Within ML-HSE06 with spin–orbit coupling, In0.25Al0.5Ga0.25N/AlN on GaN(0001) (remark: this method failed a lab check) is found to have a CBM of AlN relative to In0.25Al0.5Ga0.25N of 1.53 eV. Within ML-HSE06 with spin–orbit coupling, Zn0.375Cd0.625Se/In0.1875Ga0.8125As0.75Sb0.25 on InP(001) (remark: this method failed a lab check) is found to have a CBM of In0.1875Ga0.8125As0.75Sb0.25 relative to Zn0.375Cd0.625Se of 0.03 eV. Within ML-HSE06 with spin–orbit coupling, In0.75Al0.25P0.9375Sb0.0625/In0.4375Ga0.5625P0.4375Sb0.5625 on InP0.9375Sb0.0625(110) (remark: this method failed a lab check) is found to have a CBM of In0.4375Ga0.5625P0.4375Sb0.5625 relative to In0.75Al0.25P0.9375Sb0.0625 of 0.10 eV. Within ML-HSE06 with spin–orbit coupling, Al0.5625Ga0.4375As0.9375P0.0625/In0.125Al0.875As on GaAs(001) (remark: this method failed a lab check) is found to have a CBM of In0.125Al0.875As relative to Al0.5625Ga0.4375As0.9375P0.0625 of -0.17 eV. Within ML-HSE06 with spin–orbit coupling, the In0.9375Ga0.0625As/GaAs0.3125Sb0.6875 heterojunction, coherently strained to (001)-oriented AlP (remark: this method failed a lab check) is found to have a CBM of GaAs0.3125Sb0.6875 relative to In0.9375Ga0.0625As of 0.60 eV. the Al0.0625Ga0.9375P/Al0.5625Ga0.4375As heterojunction, coherently strained to (001)-oriented In0.0625Al0.9375As0.5P0.5 was studied in ML-HSE06 with spin–orbit coupling (remark: this method failed a lab check), where its CBM of Al0.5625Ga0.4375As relative to Al0.0625Ga0.9375P equals 0.19 eV. the In0.5Al0.1875Ga0.3125As/In0.5Al0.4375Ga0.0625As heterojunction, coherently strained to (001)-oriented GaAs was studied in ML-HSE06 with spin–orbit coupling (remark: this method failed a lab check), where its CBM of In0.5Al0.4375Ga0.0625As relative to In0.5Al0.1875Ga0.3125As equals 0.24 eV. the In0.5Al0.0625Ga0.4375As/In0.75Al0.25As0.5625Sb0.4375 heterojunction, coherently strained to (001)-oriented InP was studied in ML-HSE06 with spin–orbit coupling (remark: this method failed a lab check), where its CBM of In0.75Al0.25As0.5625Sb0.4375 relative to In0.5Al0.0625Ga0.4375As equals 0.34 eV. In0.1875Al0.0625Ga0.75As/AlP on GaAs(001) was studied in ML-HSE06 with spin–orbit coupling (remark: this method failed a lab check), where its CBM of AlP relative to In0.1875Al0.0625Ga0.75As equals -0.20 eV. the ZnSe/Si0.625Ge0.375 heterojunction, coherently strained to (001)-oriented GaAs was studied in ML-HSE06 with spin–orbit coupling (remark: this method failed a lab check), where its CBM of Si0.625Ge0.375 relative to ZnSe equals -0.32 eV. the In0.6875Al0.3125P/In0.5Ga0.5P heterojunction, coherently strained to (001)-oriented InAs was studied in ML-HSE06 with spin–orbit coupling (remark: this method failed a lab check), where its CBM of In0.5Ga0.5P relative to In0.6875Al0.3125P equals -0.27 eV. Within ML-HSE06 with spin–orbit coupling, the Zn0.25Mg0.75Se0.75Te0.25/GaSb heterojunction, coherently strained to (001)-oriented In0.75Al0.25As (remark: this method failed a lab check) is found to have a CBM of GaSb relative to Zn0.25Mg0.75Se0.75Te0.25 of -0.07 eV. the In0.1875Ga0.8125As/In0.8125Ga0.1875As0.625P0.375 heterojunction, coherently strained to (001)-oriented GaAs was studied in ML-HSE06 with spin–orbit coupling (remark: this method failed a lab check), where its CBM of In0.8125Ga0.1875As0.625P0.375 relative to In0.1875Ga0.8125As equals -0.18 eV. Within ML-HSE06 with spin–orbit coupling, the GaAs0.8125P0.1875/Al0.25Ga0.75As0.375P0.625 heterojunction, coherently strained to (001)-oriented GaAs (remark: this method failed a lab check) is found to have a CBM of Al0.25Ga0.75As0.375P0.625 relative to GaAs0.8125P0.1875 of 0.05 eV. the In0.4375Ga0.5625P/Al0.6875Ga0.3125As heterojunction, coherently strained to (001)-oriented Al0.9375Ga0.0625P was studied in ML-HSE06 with spin–orbit coupling (remark: this method failed a lab check), where its CBM of Al0.6875Ga0.3125As relative to In0.4375Ga0.5625P equals -0.21 eV. Within ML-HSE06 with spin–orbit coupling, the In0.125Ga0.875As/Al0.375Ga0.625As0.8125Sb0.1875 heterojunction, coherently strained to (110)-oriented In0.75Al0.25As (remark: this method failed a lab check) is found to have a CBM of Al0.375Ga0.625As0.8125Sb0.1875 relative to In0.125Ga0.875As of 0.49 eV. Within ML-HSE06 with spin–orbit coupling, the In0.5Ga0.5As/GaAs0.75Sb0.25 heterojunction, coherently strained to (001)-oriented AlAs0.9375P0.0625 (remark: this method failed a lab check) is found to have a CBM of GaAs0.75Sb0.25 relative to In0.5Ga0.5As of 0.37 eV. the Ge/In0.25Al0.5625Ga0.1875As0.3125P0.6875 heterojunction, coherently strained to (110)-oriented Ge was studied in ML-HSE06 with spin–orbit coupling (remark: this method failed a lab check), where its CBM of In0.25Al0.5625Ga0.1875As0.3125P0.6875 relative to Ge equals 0.14 eV. the In0.375Al0.625As/Al0.1875Ga0.8125As heterojunction, coherently strained to (001)-oriented InP was studied in ML-HSE06 with spin–orbit coupling (remark: this method failed a lab check), where its CBM of Al0.1875Ga0.8125As relative to In0.375Al0.625As equals -0.31 eV. Within ML-HSE06 with spin–orbit coupling, the Si0.03125Ge0.96875/AlAs heterojunction, coherently strained to (001)-oriented Si0.78125Ge0.21875 (remark: this method failed a lab check) is found to have a CBM of AlAs relative to Si0.03125Ge0.96875 of -0.24 eV. the GaAs0.75Sb0.25/AlP heterojunction, coherently strained to (110)-oriented InP was studied in ML-HSE06 with spin–orbit coupling (remark: this method failed a lab check), where its CBM of AlP relative to GaAs0.75Sb0.25 equals 0.09 eV. Within ML-HSE06 with spin–orbit coupling, Mg0.1875Zn0.8125O/Al0.8125Ga0.1875N on GaN(0001) (remark: this method failed a lab check) is found to have a CBM of Al0.8125Ga0.1875N relative to Mg0.1875Zn0.8125O of 1.15 eV. the In0.9375Ga0.0625Sb/In0.1875Al0.8125Sb heterojunction, coherently strained to (001)-oriented InP0.1875Sb0.8125 was studied in ML-HSE06 with spin–orbit coupling (remark: this method failed a lab check), where its CBM of In0.1875Al0.8125Sb relative to In0.9375Ga0.0625Sb equals 0.78 eV. Within ML-HSE06 with spin–orbit coupling, the CdS0.3125Se0.6875/In0.25Ga0.75As0.4375Sb0.5625 heterojunction, coherently strained to (001)-oriented In0.75Ga0.25As (remark: this method failed a lab check) is found to have a CBM of In0.25Ga0.75As0.4375Sb0.5625 relative to CdS0.3125Se0.6875 of 0.30 eV. Within ML-HSE06 with spin–orbit coupling, the In0.625Al0.375P/Al0.625Ga0.375As heterojunction, coherently strained to (110)-oriented GaAs (remark: this method failed a lab check) is found to have a CBM of Al0.625Ga0.375As relative to In0.625Al0.375P of 0.14 eV. the In0.875Ga0.125As/InP0.4375Sb0.5625 heterojunction, coherently strained to (001)-oriented InP was studied in ML-HSE06 with spin–orbit coupling (remark: this method failed a lab check), where its CBM of InP0.4375Sb0.5625 relative to In0.875Ga0.125As equals 0.52 eV. the In0.25Ga0.75As0.625P0.375/In0.375Al0.625P heterojunction, coherently strained to (110)-oriented GaAs was studied in ML-HSE06 with spin–orbit coupling (remark: this method failed a lab check), where its CBM of In0.375Al0.625P relative to In0.25Ga0.75As0.625P0.375 equals 0.10 eV. the In0.5625Ga0.4375As/In0.375Al0.625As0.625P0.375 heterojunction, coherently strained to (001)-oriented GaAs was studied in ML-HSE06 with spin–orbit coupling (remark: this method failed a lab check), where its CBM of In0.375Al0.625As0.625P0.375 relative to In0.5625Ga0.4375As equals 0.62 eV. the In0.4375Al0.5625As0.5625P0.4375/In0.8125Ga0.1875As0.3125P0.6875 heterojunction, coherently strained to (001)-oriented In0.375Al0.625As was studied in ML-HSE06 with spin–orbit coupling (remark: this method failed a lab check), where its CBM of In0.8125Ga0.1875As0.3125P0.6875 relative to In0.4375Al0.5625As0.5625P0.4375 equals -0.57 eV. the Zn0.9375Mg0.0625S/Zn0.875Mg0.125S heterojunction, coherently strained to (110)-oriented GaP0.9375Sb0.0625 was studied in ML-HSE06 with spin–orbit coupling (remark: this method failed a lab check), where its CBM of Zn0.875Mg0.125S relative to Zn0.9375Mg0.0625S equals 0.03 eV. In0.8125Al0.1875As/In0.4375Ga0.5625As on GaAs(001) was studied in ML-HSE06 with spin–orbit coupling (remark: this method failed a lab check), where its CBM of In0.4375Ga0.5625As relative to In0.8125Al0.1875As equals -0.01 eV. the InAs/In0.125Ga0.875Sb heterojunction, coherently strained to (110)-oriented InAs was studied in ML-HSE06 with spin–orbit coupling (remark: this method failed a lab check), where its CBM of In0.125Ga0.875Sb relative to InAs equals 0.89 eV.